Estimated by a model fitted to DFT

Calculations on Be on Ti's site next to Ta on Ti's site in tetragonal SrTiO3 (space group I4/mcm) with surrogate HSE06 yield a complex binding energy for neutral pair from neutral constituents (energy cost of separating the pair) of 2.47 eV. Calculations on a pair made of a substitutional tantalum impurity at the titanium site and interstitial nickel in rutile (titanium dioxide) with ML-HSE06 yield a complex binding energy for (Ta_Ti-Ni_i)[2+] from Ta_Ti[1+] + Ni_i[1+] (energy cost of separating the pair) of -0.05 eV. Calculations on a pair made of a substitutional carbon impurity at the nitrogen site and interstitial chromium in β-silicon nitride with surrogate HSE06 yield a complex binding energy for (C_N-Cr_i)[1+] from C_N[0] + Cr_i[1+] (energy cost of separating the pair) of 1.97 eV. With estimated HSE06, we obtain for a pair made of a substitutional lanthanum impurity at the gallium site and a substitutional magnesium impurity at the gallium site in β-gallium oxide (remark: shallow levels aren't counted) a (1−/0) acceptor level above the valence band of 1.09 eV. With estimated HSE06, we obtain for a pair made of a silicon vacancy defect and interstitial potassium in zinc-blende SiGe (ordered mixed crystal) (remark: shallow levels aren't counted) a (2−/1−) double acceptor level above the valence band of 0.71 eV. Calculations on a pair made of interstitial fluorine and interstitial lithium in hafnium oxide (space group Pca21, orthorhombic) with ML-HSE06 yield a complex binding energy for (F_i-Li_i)[2−] from F_i[1−] + Li_i[1−] (energy cost of separating the pair) of 0.35 eV. Calculations on interstitial Na next to interstitial O in alpha-quartz SiO2 (space group P3221) with ML-HSE06 yield a complex binding energy for (Na_i-O_i)[1+] from Na_i[1+] + O_i[0] (energy cost of separating the pair) of 0.22 eV. Calculations on Ge on Zn's site next to P on Zn's site in wurtzite ZnO (space group P63mc) with ML-estimated HSE06 yield a complex binding energy for (Ge_Zn-P_Zn)[5+] from Ge_Zn[2+] + P_Zn[3+] (energy cost of separating the pair) of -2.15 eV. With ML-HSE06, we obtain for a pair made of a substitutional copper impurity at the molybdenum site and a substitutional nitrogen impurity at the sulfur site in 2H-molybdenum disulfide a complex binding energy for (Cu_Mo-N_S)[0] from Cu_Mo[0] + N_S[0] (energy cost of separating the pair) of 0.34 eV. Calculations on a pair made of a substitutional fluorine impurity at the arsenic site and a substitutional molybdenum impurity at the gallium site in gallium arsenide with ML-HSE06 yield a complex binding energy for (F_As-Mo_Ga)[3+] from F_As[2+] + Mo_Ga[1+] (energy cost of separating the pair) of 0.08 eV. With estimated HSE06, we obtain for a pair made of a substitutional scandium impurity at the indium site and interstitial vanadium in bixbyite indium oxide (space group Ia-3, cubic) (remark: shallow levels aren't counted) a (1+/2+) double donor level above the valence band of 2.37 eV. With estimated HSE06, we obtain for Al on W's site next to Br on S's site in 2H-WS2 (space group P63/mmc) a complex binding energy for (Al_W-Br_S)[2−] from Al_W[3−] + Br_S[1+] (energy cost of separating the pair) of 1.69 eV. With ML-HSE06, we obtain for a pair made of silver on a lattice site and gallium on a lattice site in germanium a complex binding energy for Fermi level at the conduction band minimum (energy cost of separating the pair) of -0.14 eV. Calculations on diffusion of the Sn_Au-Vac_Au complex in gold with ML-predicted r2SCAN yield a migration barrier of 0.85 eV. Calculations on a pair made of a substitutional barium impurity at the zirconium site and a substitutional nitrogen impurity at the oxygen site in monoclinic zirconia with estimated HSE06 (remark: shallow levels aren't counted) yield a (3−/1−) transition level above the valence band of 2.87 eV. Calculations on a pair made of silver on a lattice site and magnesium on a lattice site in diamond (carbon) with surrogate HSE06 (remark: shallow levels aren't counted) yield a (2−/1−) double acceptor level above the valence band of 4.08 eV. Calculations on Mn on Si's site next to Sn on Si's site in HfSiO4 (space group I41/amd) with ML-predicted HSE06 yield a complex binding energy for (Mn_Si-Sn_Si)[3+] from Mn_Si[3+] + Sn_Si[0] (energy cost of separating the pair) of -0.05 eV. Calculations on a pair made of a substitutional carbon impurity at the oxygen site and a substitutional phosphorus impurity at the hafnium site in HZO (space group Pc, monoclinic) (ordered mixed crystal) with estimated HSE06 yield a complex binding energy for (C_O-P_Hf)[5+] from C_O[4+] + P_Hf[1+] (energy cost of separating the pair) of 2.04 eV. With ML-HSE06, we obtain for a pair made of a substitutional arsenic impurity at the tungsten site and a substitutional titanium impurity at the tungsten site in 2H-tungsten diselenide a complex binding energy for Fermi level at the conduction band minimum (energy cost of separating the pair) of -0.81 eV. With estimated HSE06, we obtain for a pair made of a substitutional carbon impurity at the fluorine site and interstitial nickel in fluorite calcium fluoride a complex binding energy for (C_F-Ni_i)[1−] from C_F[1−] + Ni_i[0] (energy cost of separating the pair) of 1.78 eV. With ML-predicted HSE06, we obtain for Hf on Cd's site next to interstitial N in zinc-blende CdTe (space group F-43m) a complex binding energy for (Hf_Cd-N_i)[1+] from Hf_Cd[2+] + N_i[1−] (energy cost of separating the pair) of 1.17 eV. With surrogate HSE06, we obtain for a pair made of interstitial cobalt and interstitial cobalt in silicon a complex binding energy for Fermi level in the middle of the gap (energy cost of separating the pair) of -0.26 eV. With estimated HSE06, we obtain for a pair made of a substitutional iron impurity at the indium site and a substitutional tin impurity at the indium site in indium phosphide (remark: shallow levels aren't counted) a (0/1+) donor level above the valence band of 0.4 eV. With estimated HSE06, we obtain for a pair made of a substitutional boron impurity at the aluminum site and a substitutional beryllium impurity at the aluminum site in alpha-alumina (space group R-3c, rhombohedral) a complex binding energy for neutral pair from neutral constituents (energy cost of separating the pair) of 0.67 eV. With estimated HSE06, we obtain for a pair made of a substitutional yttrium impurity at the magnesium site and an oxygen vacancy defect in magnesium oxide (remark: shallow levels aren't counted) a (1−/0) acceptor level above the valence band of 6.5 eV. With surrogate HSE06, we obtain for Ge on Zn's site next to interstitial Cu in zinc-blende ZnSe (space group F-43m) a complex binding energy for (Ge_Zn-Cu_i)[1−] from Ge_Zn[0] + Cu_i[1−] (energy cost of separating the pair) of 0.45 eV. With ML-predicted r2SCAN, we obtain for diffusion of the Y_N-Vac_N complex in WC-type tantalum nitride a migration barrier of 5.04 eV. Calculations on La on B's site next to Mo on B's site in h-BN (space group P63/mmc) with ML-estimated HSE06 (remark: shallow levels aren't counted) yield a (0/1+) donor level above the valence band of 3.29 eV. With ML-estimated HSE06, we obtain for S on O's site next to interstitial O in hexagonal La2O3 (space group P-3m1) (remark: shallow levels aren't counted) a (2−/0) transition level above the valence band of 2.7 eV. Calculations on a pair made of a substitutional boron impurity at the carbon site and interstitial fluorine in 4H-silicon carbide (space group P63mc, hexagonal) with ML-predicted HSE06 yield a complex binding energy for neutral pair from neutral constituents (energy cost of separating the pair) of 3.18 eV. With estimated HSE06, we obtain for a pair made of a substitutional fluorine impurity at the phosphorus site and a substitutional nitrogen impurity at the phosphorus site in gallium phosphide a complex binding energy for Fermi level in the middle of the gap (energy cost of separating the pair) of 0.39 eV. Calculations on diffusion of the K_Al-Vac_Al complex in aluminum with estimated r2SCAN yield a migration barrier of 1.5 eV.